Surrogate-model predictions

{"formula": "P63/mmc Nb2AlC(0001) on Cmc21 HfGeTe4(010)", "xc": "estimated r2SCAN+rVV10", "remark": "this method failed a lab check: work of separation", "work of separation [J m-2]": 2.64}
{"formula": "monoclinic Ni3Sn4(20-1) on a rhombohedral Pt2Te3(0001) substrate", "xc": "estimated r2SCAN+rVV10", "work of separation [J m-2]": 0.96}